formula	space group	theory	result
Pm2TaAsO8	R-3	ML-r²SCAN	high-frequency dielectric constant ε_∞ 4.40
MgSb14Se10F24	C2	ML-r²SCAN	r2SCAN high-frequency relative permittivity 5.36
Au₃Mg₃Rb₅S₇	P6₃, No. 173	ML-HSE	high-frequency dielectric constant ε_∞ 3.86
BiAg3S3	P212121	ML-HSE	high-frequency dielectric constant ε_∞ 7.78
Hf₂N₂S	P6₃/mmc, No. 194	ML-r²SCAN	high-frequency dielectric constant ε_∞ 7.91
Al₅PrSrBaO₁₁	P3̄1m, No. 162	ML-r²SCAN0	high-frequency dielectric constant ε_∞ 2.79
ZnMg4(CN2)5	C2	ML-r²SCANh	high-frequency dielectric constant ε_∞ 3.25
BiVO4	Pnc2	ML-r²SCAN	r2SCAN high-frequency relative permittivity 6.09
RbLiO	P21/c	ML-r²SCAN	r2SCAN high-frequency relative permittivity 2.97
tetragonal SnZnNa₂S₄	-	ML-r²SCAN	high-frequency dielectric constant ε_∞ 4.31
ZrLu₂Sr₂Si₃O₁₃	P1̄, No. 2	ML-PBE0	high-frequency dielectric constant ε_∞ 3.08
GaRbSe₃	Cc, No. 9	ML-HSE	high-frequency dielectric constant ε_∞ 4.78
Na3AlGaAg4P7	P1	ML-r²SCAN	high-frequency dielectric constant ε_∞ 10.7
TiFeF₆	C2, No. 5	ML-HSE	high-frequency dielectric constant ε_∞ 2.47
pyrochlore erbium stannate	-	ML-r²SCAN	r2SCAN high-frequency relative permittivity 4.02
Ag2CoS2	Immm	ML-HSE	high-frequency dielectric constant ε_∞ 8.5
Pb₂RuGa₃S₆N₄O₈	P2₁, No. 4	ML-r²SCAN	r2SCAN high-frequency relative permittivity 4.80
WNbGaO₆	P2₁/c, No. 14	ML-r²SCAN	r2SCAN high-frequency relative permittivity 6.89
ordered Hg₀.₄Mg₀.₆S	Imm2, No. 44	ML-r²SCANh	high-frequency dielectric constant ε_∞ 4.94
HgAc₂O₄	C2/m, No. 12	ML-r²SCAN0	high-frequency dielectric constant ε_∞ 3.64
TaAg₃Te₃Se	R3m, No. 160	ML-HSE	high-frequency dielectric constant ε_∞ 5.91
ordered Si₀.₅Sn₀.₀₆₂₅Ge₀.₄₃₇₅C	P1, No. 1	ML-HSE	high-frequency dielectric constant ε_∞ 6.80
BiO2	C2/m	ML-r²SCAN+U and HSE06	high-frequency dielectric constant ε_∞ 5.75
BeY₂CaO₅	P2₁/c, No. 14	ML-r²SCAN	r2SCAN high-frequency relative permittivity 3.94
NpRa₃Ba₃S₄O₄	P2₁, No. 4	ML-HSE	high-frequency dielectric constant ε_∞ 4.18
V5AsO15	P4/n	ML-r²SCAN	high-frequency dielectric constant ε_∞ 5.99
MgPo₂	Pnnm, No. 58	ML-r²SCAN	high-frequency dielectric constant ε_∞ 14.2
C16H10S2	P-1	ML-r²SCAN and PBEsol+U	high-frequency dielectric constant ε_∞ 3.79
HfHgS₂	P3m1, No. 156	ML-r²SCAN and HSE06	high-frequency dielectric constant ε_∞ 9.0
CuCrO4	Cmcm	ML-r²SCAN+U and HSE06	high-frequency dielectric constant ε_∞ 4.70
ErNaO₂	R3̄m, No. 166	ML-r²SCAN	high-frequency dielectric constant ε_∞ 3.34
NbSnBaRbO₆	P4/nmm, No. 129	ML-r²SCAN+U and HSE06	high-frequency dielectric constant ε_∞ 4.32